Surrogate-model predictions

zinc-blende GaSb, Lu replacing a Ga atom next to Si on the Ga site; ML-HSE06; binding energy of the pair in charge state +1: 0.06 eV
cubic diamond (C), Cl on C's site next to interstitial C; surrogate HSE06; binding energy (attraction positive) for Cl_C(0) + C_i(-1) → Cl_C–C_i(-1): 6.47 eV
monoclinic Ga2O3, B on Ga's site next to interstitial Na; ML-predicted HSE06; binding energy (Fermi level at mid-gap): 0.47 eV
CaF2 (space group Fm-3m), migration of interstitial Zr, fluorite-type, charge +4; ML-predicted r2SCAN; hopping barrier for long-range diffusion: 2.91 eV
β-SiC, complex of the Be_Si substitutional defect and the In-on-Si substitution at nearest-neighbour separation; ML-HSE06; energy gain upon Be_Si(-2) + In_Si(-1) → Be_Si–In_Si(-3): -0.9 eV
α-Al2O3, interstitial W atom in the +3 charge state; ML-estimated r2SCAN; migration barrier: 3.63 eV
rock-salt ZrN, vacancy-assisted Cu on N sites (with V_N); ML-estimated r2SCAN; hopping barrier for long-range diffusion: 3.52 eV
anatase TiO2 (space group I41/amd), substitutional Ga on the O sublattice beside Br in place of one O atom; ML-estimated HSE06 (remark: shallow levels aren't counted); thermodynamic +6/+4 level above the valence band: 2.15 eV
α-quartz SiO2, S_O substitutional defect adjacent to P substituting for Si; ML-estimated HSE06 (remark: shallow levels aren't counted); location of ε(+2/+1) above the valence band edge: 0.02 eV
monoclinic HfO2 (space group P21/c), Ag_Hf-O_i pair; estimated HSE06; fixed-charge binding energy (q = -2): 0.79 eV
litharge-type SnO, interstitially diffusing C carrying total charge +4; ML-estimated HSE06; hopping barrier for long-range diffusion: 1.23 eV
ZrO2 (space group P42/nmc), interstitial Ga diffusion, tetragonal, charge +1; estimated HSE06; migration barrier: 1.55 eV
Hf0.5Zr0.5O2 in hafnia's polar orthorhombic form, with Hf and Zr in alternate (001) planes, extra H atom between lattice sites immediately neighbouring Li at a site normally held by Hf; ML-estimated HSE06 (remark: shallow levels aren't counted); +1/0 ionization level above the VBM: 0.93 eV
HfSiO4 (space group I41/amd), B substituting for Si paired with a Mg_Hf substitution; ML-predicted HSE06; reaction energy gain for B_Si(0) + Mg_Hf(-1) → B_Si–Mg_Hf(-1): 1.19 eV
wurtzite ZnO, O at an interstitial site and the S-on-O substitution side by side; estimated HSE06; binding energy of the complex formed via S_O(0) + O_i(+1) → S_O–O_i(+1): 0.35 eV
bulk 2H-WSe2, nearest-neighbour pair of substitutional Si on the Se site and N substituting for Se; ML-HSE06; binding energy (positive if they attract) (N_Se(-1) + Si_Se(0) → N_Se–Si_Se(-1)): 0.45 eV